Surrogate-model predictions

crystal	symmetry	case	theory	remark	result
alpha-quartz SiO2	P3221	nearest-neighbour configuration of one Re atom in place of a host Si atom and a single S atom replacing O	ML-HSE06	shallow levels aren't counted	ε(+3/+2) above the valence band maximum 0.62 eV
wurtzite BeO	-	S at a site normally held by O immediately neighbouring Li at a site normally held by Be	estimated HSE06	shallow levels aren't counted	+2/+1 level, VBM-referenced 0.65 eV
α-Al2O3	-	K on the Al sublattice next to C substituting for Al	ML-predicted HSE06	shallow levels aren't counted	+1/0 charge-state transition energy above the VBM 1.47 eV
bixbyite In2O3	Ia-3	Cu interstitial directly beside the N_O substitutional defect	ML-HSE06	shallow levels aren't counted	+1/0 level relative to the VBM 1.86 eV
C	Fd-3m	single Mn interstitial immediately neighbouring the Cu_i defect	estimated HSE06	shallow levels aren't counted	thermodynamic charge transition level (0/-1) from the valence band 5.21 eV
monoclinic ZrO2	-	nearest-neighbour pair of a single C atom replacing Zr and substitutional Zr on the O site	ML-estimated HSE06	shallow levels aren't counted	ε(+4/+2) referenced to the valence band edge 2.87 eV
zinc-blende InP	-	O_P substitutional defect and a vacancy left by a missing In atom side by side	ML-estimated HSE06	shallow levels aren't counted	transition level above valence band (-1/-2) 0.76 eV
2H-MoS2	P63/mmc	first-neighbour pair formed by Nb occupying one Mo site and Ta substituting for Mo	estimated HSE06	shallow levels aren't counted	E(-1/-2) − E_VBM 0.36 eV
wurtzite GaN	P63mc	C on Ga's site next to Mo on Ga's site	ML-estimated HSE06	shallow levels aren't counted	energy of the +2/+1 transition above the valence band top 2.22 eV
w-AlN	-	Ge in place of one Al atom beside Al substituting for N	ML-predicted HSE06	shallow levels aren't counted	E(-1/-2) − E_VBM 5.12 eV
rutile SnO2	-	Fe on Sn's site next to Mg on Sn's site	ML-HSE06	shallow levels aren't counted	position of the +1/0 level above the VBM 0.54 eV
beta-Si3N4	P63/m	C_Si-Fe_Si pair	estimated HSE06	shallow levels aren't counted	transition level above valence band (-2/-4) 4.95 eV
4H-SiC	-	As on C's site next to O on C's site	ML-HSE06	shallow levels aren't counted	ε(+3/+1) referenced to the valence band edge 1.31 eV
polar orthorhombic HfO2	Pca21	C on O's site next to Mo on Hf's site	surrogate HSE06	shallow levels aren't counted	-3/-4 charge-state transition energy above the VBM 5.36 eV
bulk hexagonal BN	-	interstitial Cr and Si substituting for B on neighbouring sites	estimated HSE06	shallow levels aren't counted	transition level above valence band (+2/+1) 1.22 eV
rock-salt MgO	-	nearest-neighbour pair of C on the O sublattice and the H_i defect	ML-predicted HSE06	shallow levels aren't counted	transition level above valence band (+3/+1) 1.7 eV